About these data: all values are estimated by a machine-learned model of the named method and are neither calculated nor measured. Some random noise has been added.

According to ML-HSE06, the defect-defect binding energy for the Cl_F substitutional defect paired with a single Zn interstitial at nearest-neighbour distance in CaF2 (remark: all defects neutral) equals about 0.1 eV.
The ML-r2SCAN prediction for the relaxed work of separation (impurity left on the energetically preferred surface) of the Sr(111)-on-W2B(101) (CuAl2 structure) interface carrying Cl at 4.1 atoms per nm² (remark: not checked against measurements) is 1.68 J/m².
The predicted neutral-interstitial binding energy for the defect in Ge (Fd-3m) made by adding the vanadium interstitial to a monovacancy with four Zn substituted in its first shell, using ML-HSE06, is 2.0 eV.
Property: trap binding energy (last interstitial only, all species neutral, positive if trapped); system: one Au atom in an interstitial position attached to the vacancy-centred Sb2V cluster in Si; ML-HSE06 value: 4.5 eV.
Within the ML-r2SCAN approximation, the relaxed separation work for Ag(001) in contact with HfC(001) (rock salt structure) across an interface containing B at a coverage of 2/3 ML (remark: not checked against measurements) takes the value about 1.9 J/m².
ML-HSE06 puts the complex binding energy (sum of the two neutral formation energies minus that of the neutral pair) for interstitial Mn paired with Hf on the Sn sublattice at nearest-neighbour distance in rutile SnO2 at 1.0 eV.
